Estimated by a model fitted to DFT

We ran surrogate r2SCAN on the Hf interstitial with charge +4 in tetragonal ZrO2 and found that its kinetic barrier to long-range diffusion is 2.68 eV.
We ran ML-predicted HSE06 on a vacancy on the Hf sublattice directly beside Sr substituting for Si in hafnon, HfSiO4 (remark: shallow levels aren't counted) and found that its thermodynamic 0/-2 level above the valence band is 1.9 eV.